| compound | symmetry | case | method | remark | result |
|---|---|---|---|---|---|
| CaGaF6 | Cc | - | ML-r²SCAN+U and HSE06 | - | total (electronic + ionic) dielectric constant 6.6 |
| Sc5Rh6As6 | Im-3m | (111) facet | ML-RPBE | - | CH3 adsorption energy (RPBE) 0.68 eV |
| a-Mg21.1Si16.6La7.2O35.3N19.8 | - | - | ML-r2SCAN meta-GGA | a learned potential made the glass | formation energy per atom (ΔEf) -2.35 eV per atom |
| Mg2HfTe4 | Cmmm | - | ML-r²SCAN+rVV10 | without LO-TO splitting | maximum zone-center phonon frequency (no LO-TO splitting) 236 cm^-1 |
| a-Si21.5Sn8.2Ga4.4O65.9 | - | - | ML-r²SCAN+rVV10 | a learned potential made the glass | formation energy per atom (E_form) -2.50 eV per atom |
| YHSe2 | C2 | - | ML-HSE06 hybrid DFT | - | predicted bandgap energy 2.62 eV |
| SrCd4F10 | R-3m | - | ML-HSE06 hybrid DFT | - | predicted bandgap energy 5.63 eV |
| RbNd12SbS9Br4O13 | P2_1 | - | ML-r²SCAN+rVV10 | - | electron band mass 2.01 m_0 |
| Cr2B | Pnnm | Cr migration by the vacancy mechanism, path: the easiest | ML-r²SCAN on a learned potential's paths | - | migration energy barrier 2.23 eV |
| magnesium telluride | P6_3mc | Ag on the Mg site | ML-r²SCAN with HSE06 band edges | further charges may be stable | (0/1−) charge transition level above the VBM 0.91 eV |
| C19H10BrCl3O | P-1 | - | ML-r²SCAN+rVV10 | - | mh* 7.4 m_0 |
| Be3Zn3P4 | Pmm2 | - | ML-r²SCAN+rVV10 | - | shear modulus of elasticity 50 GPa |
| SrZrO3/CaHfO3, pseudomorphic on KTaO3(001) | - | - | an ML model of a dielectric-dependent hybrid with spin–orbit coupling | this method failed a lab check | valence band discontinuity ΔEv (positive if higher in SrZrO3) -0.09 eV |
| LaAlO3(11−20) (rhombohedral perovskite structure)/V(110) interface | - | - | ML-r²SCAN+rVV10 | this method failed a lab check | interface separation energy 2.41 J/m^2 |
| Ac4SeSO12 | Fm-3m | (111) facet | ML-r²SCAN+U | - | E_surf 0.68 J/m^2 |
| amorphous germanium-tellurium-selenium (23 at.% Ge, 41 at.% Te and 36 at.% Se) | - | - | ML-r²SCAN+rVV10 | a learned potential made the glass | formation energy per atom (E_form) -0.05 eV per atom |
| BaCa6MgZn2 | P1 | - | ML-GGA-PBEsol | - | predicted bandgap energy 0.00 eV |
| monolayer MoS2/amorphous Ge0.6Mg0.4O interface | - | - | ML-r²SCAN with hybrid band edges | a learned potential made the glass; this method failed a lab check | conduction-edge offset (Ge0.6Mg0.4O1 relative to MoS2) 1.70 eV |
| MgAs2 | P2_1/c | Mg vacancy (V_Mg) diffusion, path: the easiest | ML-r²SCAN on a learned potential's paths | - | migration energy barrier 0.73 eV |
| β-Al0.75Ga1.25O3/β-AlGaO3 on β-AlIn0.25Ga0.75O3(001) | - | - | an ML model of a dielectric-dependent hybrid with spin–orbit coupling | this method failed a lab check | conduction band discontinuity ΔEc (positive if higher in β-AlGaO3) 0.28 eV |
| YBi3O6 | Ia-3 | O vacancy (V_O) diffusion, ion charge: -2, path: the easiest | ML-HSE06 on a learned potential's paths | - | migration energy barrier 0.63 eV |
| Sr2CoSc | P4/mmm | - | ML-r2SCAN meta-GGA | - | predicted bandgap energy 0.00 eV |
| BaPd2Bi2 | P4/nmm | neutral vacancy on the Bi sublattice, at the Bi-rich extreme | ML-r2SCAN meta-GGA | - | ΔEf 1.34 eV |
| Ba12Mg3Co3MoAu3 | P-6m2 | - | ML-r2SCAN meta-GGA | - | shear modulus of elasticity 7.6 GPa |